CsSn2I4F (Cmcm), (130) slab by ML-DFT (r2SCAN) → ionization potential (IP) 5.53 eV
MgZn2Hg4GeSe4S4 (R-3m), (10-11) slab, from the bulk band edges by ML-DFT (r2SCAN) → ionization potential (IP) 5.44 eV
C10H9F3N2O (P21) by ML-r²SCAN+rVV10 → effective mass of holes 9.7 m₀
ErCrSe3 (Pnma) by ML-r²SCAN+U and HSE06 → optical permittivity ε_opt 10.4
Rb2Bi2(SeO3)3F2 (Cm), phosphorus substituting for oxygen by ML-hybrid DFT (HSE06) (remark: further charges may be stable) → (0/−) charge transition level above the VBM 2.49 eV
F-43m InSb(110) on F-43m ZnTe(100) by ML-r²SCAN+rVV10 with HSE06 band edges → valence-band edge of InSb above that of ZnTe 0.58 eV
amorphous Si35Ge18S47 by ML-r²SCAN+D3 (remark: a learned potential made the glass) → formation energy per atom (ΔEf) -0.31 eV/atom
Si0.53125Ge0.46875/Ge on Si(110) by ML-HSE06 with spin–orbit coupling (remark: this method failed a lab check) → conduction-band edge of Ge above that of Si0.53125Ge0.46875 0.03 eV
W(110)/WSe2 monolayer junction by ML-r²SCAN+rVV10 → Wad (unrelaxed) 1.26 J m⁻²
Zr4AuAs (P4/mcc) by ML-DFT (r2SCAN) → plasma frequency ωp 3.00 eV
ordered Mg0.5Hg0.5ZrAs2 (I-4), antisite zirconium on the magnesium sublattice, in the growth that favours it most by ML-r²SCAN+rVV10 with HSE06 band edges (remark: further charges may be stable) → formation energy with the Fermi level at midgap 1.44 eV
Mo in Al at 800 K by ML-DFT (r2SCAN) → ΔG_seg (bulk → GB) -0.33 eV
Cu2Ni5O8 (P4/mnc) by ML-DFT (r2SCAN) → electron effective mass m* 1.35 m₀
InGaSb (In content 25%)/InAlSb (In content 31.25%) interface (substrate: InP(001)) by ML-HSE06 with spin–orbit coupling (remark: this method failed a lab check) → conduction-band edge of In0.3125Al0.6875Sb above that of In0.25Ga0.75Sb 0.11 eV
amorphous Pb16Si49Te23S12 by ML-DFT (r2SCAN) (remark: a learned potential made the glass) → DC dielectric constant 17.7
Ir3Ge7(100) grown on CdP2(010) by ML-r²SCAN+rVV10 (remark: this method failed a lab check) → work of separation 1.32 J m⁻²